Rough figures, taken from calculations and perturbed at random.

Note on the In₀.₆₈₇₅Ga₀.₃₁₂₅As₀.₀₆₂₅P₀.₇₅Sb₀.₁₈₇₅/CdS interface, pseudomorphic on InP(110) (remark: this method failed a lab check: barrier for electrons): electron barrier from the first layer into the second with approximate HSE06 with spin–orbit coupling is -0.4 eV.
Approximate HSE06 with spin–orbit coupling | the AlSb/InₓGa₁₋ₓSb (x = 0.125) interface, pseudomorphic on In₀.₁₂₅Ga₀.₈₇₅Sb(001) | electron barrier from the first layer into the second | about -0.91 eV
The electron barrier from the first layer into the second for the GaP/GaAs₁₋ₓPₓ (x = 0.875) interface, pseudomorphic on GaP(001), according to approximate HSE06 with spin–orbit coupling, is about -0.08 eV.
For a system consisting of Al0.3125Ga0.6875N/GaN on GaN(0001), the approximate HSE06 with spin–orbit coupling electron barrier from the first layer into the second is about -0.3 eV.
The table lists the approximate dielectric-dependent hybrid with spin–orbit coupling electron barrier from the first layer into the second for the β-(AlₓGa₁₋ₓ)₂O₃ (x = 0.25)/β-(AlₓGa₁₋ₓ)₂O₃ (x = 0.625) interface, pseudomorphic on β-Al₀.₇₅Ga₁.₂₅O₃(001) as about 0.89 eV.
In the case of In0.625Al0.375As/In0.4375Al0.5625As on InP(001), the electron barrier from the first layer into the second from approximate HSE06 with spin–orbit coupling is about 0.23 eV.
Method: approximate dielectric-dependent hybrid with spin–orbit coupling; property: electron barrier from the first layer into the second; structure: KTaO3/NaTa0.5Nb0.5O3 on KTa0.25Nb0.75O3(001) (remark: this method failed a lab check: barrier for electrons); value: about -0.5 eV.
Estimated electron barrier from the first layer into the second for KTaO3/LaAl0.75Lu0.25O3 on SrTiO3(001) (remark: this method failed a lab check: barrier for electrons) (approximate dielectric-dependent hybrid with spin–orbit coupling): about 2.5 eV.
Question: For the InP/InₓGa₁₋ₓAs (x = 0.75) interface, pseudomorphic on In₀.₆₂₅Al₀.₃₇₅As(110), what is the electron barrier from the first layer into the second in approximate HSE06 with spin–orbit coupling? Answer: -0.3 eV.
Modelling the AlₓGa₁₋ₓN (x = 0.125)/InₓAl₁₋ₓN (x = 0.0625) interface, pseudomorphic on GaN(0001) with approximate HSE06 with spin–orbit coupling, one finds that the electron barrier from the first layer into the second is 0.6 eV.
Checked the approximate HSE06 with spin–orbit coupling electron barrier from the first layer into the second for the GaAs/InₓGa₁₋ₓAs (x = 0.1875) interface, pseudomorphic on GaP₀.₆₂₅Sb₀.₃₇₅(001) and got -0.3 eV.
Going by approximate dielectric-dependent hybrid with spin–orbit coupling, the electron barrier from the first layer into the second for the β-(AlₓGa₁₋ₓ)₂O₃ (x = 0.375)/β-Ga₂O₃ interface, pseudomorphic on β-Al₀.₇₅Ga₁.₂₅O₃(010) should be -0.9 eV.
For a system consisting of the AlₓGa₁₋ₓSb (x = 0.8125)/AlₓGa₁₋ₓSb (x = 0.5625) interface, pseudomorphic on GaSb(001), the approximate HSE06 with spin–orbit coupling electron barrier from the first layer into the second is -0.10 eV.
We report the approximate dielectric-dependent hybrid with spin–orbit coupling electron barrier from the first layer into the second for the β-(AlₓGa₁₋ₓ)₂O₃ (x = 0.625)/β-AlGaO₃ interface, pseudomorphic on β-Ga₂O₃(010) as about 0.09 eV.
Approximate HSE06 with spin–orbit coupling | Si/Si0.4375Ge0.5625 on Si0.4375Ge0.5625(110) | electron barrier from the first layer into the second | 0.41 eV
Question: For Al0.1875Ga0.8125P/AlAs0.5625P0.4375 on GaAs0.375P0.625(001), what is the electron barrier from the first layer into the second in approximate HSE06 with spin–orbit coupling? Answer: -0.53 eV.
Method: approximate HSE06 with spin–orbit coupling; property: electron barrier from the first layer into the second; structure: the In₀.₅Ga₀.₅P₀.₁₂₅Sb₀.₈₇₅/CdS₁₋ₓSeₓ (x = 0.3125) interface, pseudomorphic on InAs(110) (remark: this method failed a lab check: barrier for electrons); value: -0.44 eV.
Within approximate HSE06 with spin–orbit coupling, the electron barrier from the first layer into the second for the ZnₓCd₁₋ₓSe (x = 0.0625)/AlSb interface, pseudomorphic on GaSb(110) (remark: this method failed a lab check: barrier for electrons) comes to about 1.40 eV.
